Surrogate-model predictions

The Ba_Hf-Zn_Zr pair in HfZrO4 (Pc) (an ordered alloy) was studied in ML-HSE06 (remark: shallow levels aren't counted), where its energy of the -1/-2 transition above the valence band top equals 1.31 eV.